Surrogate-model predictions

At the ML-HSE06 level, W substituting for Hf beside a Te_O substitution in monoclinic HfO2 shows a binding energy (positive if they attract) (Te_O(0) + W_Hf(-1) → Te_O–W_Hf(-1)) of 1.29 eV.

At the ML-HSE06 level, La occupying one Ge site and a single N atom replacing O on neighbouring sites in alpha-quartz GeO2 shows a binding energy associated with La_Ge(-1) + N_O(0) → La_Ge–N_O(-1) of 0.03 eV.

According to ML-HSE06, the first-neighbour pair formed by a single Sc atom replacing Zn and the Na interstitial in zinc-blende ZnSe has a binding energy of the pair in charge state +1 of -0.31 eV.

According to surrogate HSE06, a complex of P on the O site and Y in place of one Sn atom in rutile SnO2 has a binding energy of the +4 complex of 2.74 eV.